Machine-learning estimates, not calculations

compound & theory & remark & work of separation [J/m²] \\
\hline
TaSi2 (10-10)/SiTe2 (10-10) interface & ML-predicted r2SCAN+rVV10 & - & 2.1 \\
V3Sb (111)/PtAl (111) interface & ML-predicted r2SCAN+rVV10 & - & 4.4 \\
Pm-3m NdZn(100) on F-43m BN(110) & ML-predicted r2SCAN+rVV10 & this method failed a lab check: work of separation & 1.7 \\
ZrRh3 (111)/Hf3Al3C5 (0001) interface & ML-predicted r2SCAN+rVV10 & - & 4.1 \\
AuZn (100)/NbTe2 (10-1) interface & ML-predicted r2SCAN+rVV10 & - & 0.7 \\
In (101)/Ga4GeO8 (20-1) interface & ML-predicted r2SCAN+rVV10 & this method failed a lab check: work of separation & 0.6 \\
I41/amd CaCrO4(101) on Fd-3m ZnAl2S4(110) & ML-predicted r2SCAN+rVV10 & - & 0.6 \\
Pd2Si (0001)/WN (0001) interface & ML-predicted r2SCAN+rVV10 & - & 4.2 \\